Within ML-r2SCAN+rVV10, amorphous B48N39C8H5 at 2.583 g/cm³ (remark: a learned potential made the glass) is found to have a mean bond length of 1.512 Å.

Within ML-r²SCAN, amorphous Fe72B24Cr4 (remark: a learned potential made the glass) is found to have a mean bond length of 2.453 Å.

amorphous Se₆₉Sb₁₆As₁₅ was studied in ML-r2SCAN+rVV10 (remark: a learned potential made the glass), where its mean bond length equals 2.512 Å.

amorphous S₈₃Si₁₃Mg₄ was studied in ML-r2SCAN+rVV10 (remark: a learned potential made the glass), where its mean bond length equals 2.129 Å.

Within ML-r2SCAN+rVV10, amorphous La56Ti31Hf13 oxide (remark: a learned potential made the glass) is found to have a mean bond length of 2.305 Å.

amorphous S₆₅Se₂₄Si₁₁ was studied in ML-r2SCAN+rVV10 (remark: a learned potential made the glass), where its mean bond length equals 2.159 Å.

Within ML-r2SCAN+rVV10, amorphous Si₀.₉₄Y₀.₀₆O₁.₇₇N₀.₁₃ (remark: a learned potential made the glass) is found to have a mean bond length of 1.681 Å.

Within ML-r²SCAN, amorphous Ni₅₉Ta₂₁P₂₀ (remark: a learned potential made the glass) is found to have a mean bond length of 2.562 Å.

Within ML-r2SCAN+rVV10, amorphous Si₃₉H₃₅Ta₂₆ (2.169 g/cm3) (remark: a learned potential made the glass) is found to have a mean bond length of 2.190 Å.

amorphous S₇₈Ge₁₆Si₆ was studied in ML-r2SCAN+rVV10 (remark: a learned potential made the glass), where its mean bond length equals 2.169 Å.

Within ML-r2SCAN+rVV10, amorphous Sn₀.₈₂Y₀.₁₈O₁.₆₆N₀.₁₆ (remark: a learned potential made the glass) is found to have a mean bond length of 2.135 Å.

amorphous Co80B11Ca9 was studied in ML-r²SCAN (remark: a learned potential made the glass), where its mean bond length equals 2.560 Å.